ML-r2SCAN gives Bi₄La₂O₉ in P2/c an estimated bandgap energy of 2.25 eV.
ML-r2SCAN gives Nb₆Ti₇Y₁₄N₉O₁₈ in Amm2 an estimated bandgap energy of 0.00 eV.
ML-r²SCAN+U+rVV10 gives Na2EuNp2SbCl14 in P-1 an estimated bandgap energy of 0.32 eV.
ML-r²SCAN+U gives UMoO6 in P21 an estimated bandgap energy of 2.56 eV.